About these data: all values are estimated by a machine-learned model of the named method and are neither calculated nor measured. Some random noise has been added.

In estimated r2SCAN, the interfacial segregation energy (energy at the preferred interface site, taking the semiconductor interior as zero) associated with substitutional Te sitting between the Sn0.6Zn0.4O1.6 film and the silicon(001) surface (remark: an idealized interface; a learned potential made the glass) is -2.11 eV.
Estimated HSE06 binding energy of the complex (neutral pair from neutral constituents, energy released on pairing) for N on Ge's site next to O on Ge's site in diamond-cubic Ge (Fd-3m): about 1.66 eV.
Property: interfacial segregation energy (energy at the preferred interface site, taking the semiconductor interior as zero); system: one Sc atom in an interstitial position at the interface between silica and SiGe3(001) (remark: an idealized interface; a learned potential made the glass); estimated r2SCAN value: about -3.6 eV.
Note that the estimated HSE06 association energy for neutral defects (energy released on pairing) for Wᵢ-Coᵢ in α-stannous oxide is about 0.94 eV.
What does estimated r2SCAN+rVV10 give for the interfacial work of separation (both surfaces relaxed, impurity retained by the one that binds it more strongly) of lead(111) bonded to molybdenum disilicide (001) (molybdenum disilicide type) with 9.8 O atoms per square nanometre in between (remark: this method has passed no lab check, and failed one on pairs that react)? about 1.7 J m-2.
Using estimated HSE06, we find that the binding energy (positive if they attract) (between neutral defects) for a defect pair of a C interstitial and an O-on-P substitution in GaP (gallium(III) phosphide) is about 3.0 eV.
